Approximate values from a learned model for possibly hypothetical materials (not calculations).

Within ML-r2SCAN meta-GGA, Sr4Mg7InGa4Ag4 in P-6m2 is found to have an elastic stiffness C13 of 30 GPa. SnCuO4 in Cmmm was studied in ML-r2SCAN+U, where its elastic stiffness C13 equals 136 GPa. Within ML-r2SCAN meta-GGA, Ti4Ta4Nb3 in C2/m is found to have an elastic stiffness C13 of 122 GPa. Within ML-r2SCAN meta-GGA, Au6Hf5W in Immm is found to have an elastic stiffness C13 of 130 GPa. Within ML-r2SCAN+rVV10, Ba3Ag2Bi4 in C2/m is found to have an elastic stiffness C13 of 20 GPa. Within ML-r2SCAN meta-GGA, FeAs2O in Pmc21 is found to have an elastic stiffness C13 of 21 GPa. Within ML-r2SCAN meta-GGA, Ti4Al3In in P4/mmm is found to have an elastic stiffness C13 of 81 GPa. CoPd5C in P4/mmm was studied in ML-r2SCAN meta-GGA, where its elastic stiffness C13 equals 141 GPa. Within ML-r2SCAN meta-GGA, V3Bi2Mn in P4/mmm is found to have an elastic stiffness C13 of 26 GPa. Sc3Pd2Cd4 in C2/m was studied in ML-r2SCAN meta-GGA, where its elastic stiffness C13 equals 56 GPa. Within ML-r2SCAN+rVV10, Zn2LaBi2 in I4/mmm is found to have an elastic stiffness C13 of 40 GPa. SrZnAl in P63mc was studied in ML-r2SCAN meta-GGA, where its elastic stiffness C13 equals 23 GPa. Within ML-r2SCAN+rVV10, CuMo2O5 in C2/c is found to have an elastic stiffness C13 of 123 GPa. Tm4Mn3V6Ni9Ge14 in P-3m1 was studied in ML-r2SCAN meta-GGA, where its elastic stiffness C13 equals 62 GPa. Within ML-r2SCAN+rVV10, Sr4Se3S in R-3m is found to have an elastic stiffness C13 of 31 GPa. Within ML-r2SCAN meta-GGA, ScVAg4Al2 in P4/mmm is found to have an elastic stiffness C13 of 101 GPa. Within ML-r2SCAN meta-GGA, Ti3Ni4Sb2As2 in I-42m is found to have an elastic stiffness C13 of 86 GPa. CsZnCu3F9 in P-6c2 was studied in ML-r2SCAN meta-GGA, where its elastic stiffness C13 equals 43 GPa. Within ML-r2SCAN meta-GGA, Mn20Ru15Rh27 in P4/mmm is found to have an elastic stiffness C13 of 164 GPa. Within ML-r2SCAN meta-GGA, La2Cu9Si4Ir4Rh3 in P-4m2 is found to have an elastic stiffness C13 of 136 GPa. Within ML-r2SCAN meta-GGA, Ca3Bi2O7 in I4/mmm is found to have an elastic stiffness C13 of 68 GPa. Within ML-r2SCAN meta-GGA, La4TaTc5 in P4/mmm is found to have an elastic stiffness C13 of 58 GPa. Within ML-r2SCAN meta-GGA, Sc3Ni4Cu2 in C2/m is found to have an elastic stiffness C13 of 90 GPa. Within ML-r2SCAN meta-GGA, La3NiIn5 in P-62m is found to have an elastic stiffness C13 of 45 GPa. Within ML-r2SCAN meta-GGA, W3GaSi3Ge2 in C2 is found to have an elastic stiffness C13 of 102 GPa. Ca5Co6Cu4As4P6 in P1 was studied in ML-r2SCAN meta-GGA, where its elastic stiffness C13 equals 55 GPa. Ba3Hf2O7 in I4/mmm was studied in ML-r2SCAN meta-GGA, where its elastic stiffness C13 equals 77 GPa. Within ML-r2SCAN+rVV10, BaNi2As2 in R-3m is found to have an elastic stiffness C13 of 49 GPa. CsGdSe4 in P4/nbm was studied in ML-r2SCAN+rVV10, where its elastic stiffness C13 equals 15 GPa. PtSn3O5 in P2/m was studied in ML-r2SCAN+rVV10, where its elastic stiffness C13 equals 60 GPa. Within ML-r2SCAN meta-GGA, BaThPt4 in I-4m2 is found to have an elastic stiffness C13 of 99 GPa. Within ML-r2SCAN meta-GGA, LiBe4BN4 in R-3m is found to have an elastic stiffness C13 of 41 GPa.